Machine-learning estimates, not calculations

Within ML-estimated HSE06, Ca_Si–Mg_Si in beta-Si3N4 [P6_3/m, #176] (remark: shallow levels aren't counted) is found to have a transition level above valence band (-1/-2) of 1.77 eV.
Ag_Ga–Sc_Zn in InGaZnO4 [P2/m, #10] (an ordered alloy) was studied in ML-estimated HSE06 (remark: shallow levels aren't counted), where its transition level above valence band (+1/0) equals 0.59 eV.
I_Si–Cu_i in 3C-SiC [F-43m, #216] was studied in surrogate HSE06 (remark: shallow levels aren't counted), where its transition level above valence band (+1/0) equals 1.89 eV.
Within ML-HSE06, P_Al–V_Al in AlN (remark: shallow levels aren't counted) is found to have a transition level above valence band (0/-1) of 2.1 eV.